Compound  Space group  Theory  Hole Fröhlich coupling constant
Ra18In6Pb3O34  P21212  ML-r²SCAN  4.9
La2BrNO8  P-1  ML-r2SCAN+rVV10 and r2SCAN  9.2
cubic Be₃Al₂Si₃O₁₂  #230  ML-r²SCAN  5.0
monoclinic SbVO₅  #14  ML-r²SCAN  4.1
Cs2BaSrI6  P21/c  ML-r²SCAN  9.5
triclinic BaAs₂O₂F₈  #2  ML-r2SCAN+rVV10 and r2SCAN  17.0
Ba3Sr3Al8P10  P-1  ML-r²SCAN  1.39
trigonal BaAlSiH  #156  ML-r²SCAN  0.44
Na9NSe3  Pm-3m  ML-r²SCAN  6.4
orthorhombic Mg₂Be₃B₂₀O₃₅  #56  ML-r²SCAN  5.0
SrMo2O7  P21  ML-r²SCAN  15.3
trigonal LaBiSe₂S  #147  ML-r2SCAN+rVV10 and r2SCAN  1.56